Estimated by a model fitted to DFT

Task: estimate the estimated HSE06 result for Ga migration by the interstitial mechanism in ZrSiO4 in I41/amd (zircon-type, charge +1).
Answer: migration barrier 0.21 eV

Task: estimate the estimated HSE06 result for a C_O substitution paired with substitutional Re on the Zn sublattice in wurtzite ZnO in P63mc.
Answer: complex binding energy, C_O(0) + Re_Zn(+2) → C_O–Re_Zn(+2) 1.89 eV

Q: What does ML-HSE06 give for the Sn_Hf-Be_i complex in monoclinic HfO2 (remark: shallow levels aren't counted)?
A: The energy of the +2/0 transition below the conduction band bottom is 1.88 eV.

Q: What does ML-estimated HSE06 give for an O_i interstitial beside the In vacancy in InGaZnO4 in P2/m (an ordered alloy)?
A: The charge-conserving binding energy for v_In(-1) + O_i(0) → v_In–O_i(-1) is 2.13 eV.

Q: What does estimated HSE06 give for the F-on-Si substitution as a nearest neighbour of Ti at a site normally held by Si in 4H-SiC in P63mc?
A: The binding energy, neutral complex from neutral partners is 0.9 eV.

Q: What does estimated HSE06 give for La at a site normally held by B and substitutional Mg on the B site side by side in BN in F-43m (remark: shallow levels aren't counted)?
A: The ε(+2/+1) − E_V is 0.13 eV.

Q: What does ML-predicted HSE06 give for the nearest-neighbour configuration of the Sr-on-Si substitution and B at a site normally held by Si in α-quartz SiO2 (remark: shallow levels aren't counted)?
A: The transition level above valence band (0/-1) is 2.49 eV.

Q: What does ML-predicted r2SCAN give for migration of interstitial Mn in HfSiO4 in I41/amd (zircon-type, charge 0)?
A: The diffusion barrier is 0.58 eV.